| compound | space group | case | method | remark | result |
|---|---|---|---|---|---|
| GaAsO4 | Cmcm | - | ML-DFT (r2SCAN) | - | electronic permittivity by r2SCAN 3.50 |
| bcc Ca | - | isolated Bi impurity | ML-DFT (r2SCAN) | - | heat of solution from its element -1.90 eV |
| Ni(001) on Mo2C(101) (ζ-Fe2N structure) | - | - | ML-r2SCAN+rVV10 | this method failed a lab check | work of separation 4.32 J/m² |
| amorphous Ta57Ti40As3 oxide | - | - | ML-r2SCAN+rVV10 | a learned potential made the glass | density 6.28 g/cm³ |
| O12 P3 Sb2 | R3̄ | - | ML-DFT (r2SCAN) | - | hole mass 10.6 m_e |
| Cd2 F5 Na1 | Cmcm | - | ML-DFT (r2SCAN) | - | formation energy -2.57 eV/atom |
| ordered Sr₀.₇₅Ca₀.₂₅HfO₃ | Pm | - | ML-hybrid DFT (HSE06) | - | predicted band gap 5.93 eV |
| Lu3ScO6 | R-3 | interstitial Ni, in the growth that favours it most | ML-r2SCAN with HSE06 band edges | further charges may be stable | formation energy with Fermi level in mid gap 2.43 eV |
| BeO | P63mc | interstitial S | an ML model of the study of a defect (r2SCAN, against HSE06's band edges) | further charges may be stable | defect's formation energy in mid-gap, under the growth that favours it 8.17 eV |
| Ac1 La1 N2 | Pc | - | ML-hybrid DFT (HSE06) | - | predicted band gap 1.33 eV |
| AgCd2AlS4 | P-6m2 | - | ML-r2SCAN+rVV10 | - | shear modulus 15.7 GPa |
| PbSnO₃/SrSn₀.₇₅Zr₀.₂₅O₃ heterojunction on a (001) KTa₀.₂₅Nb₀.₇₅O₃ substrate | - | - | an ML model of a dielectric-dependent hybrid + SOC | this method failed a lab check | hole barrier from the first layer into the second 1.13 eV |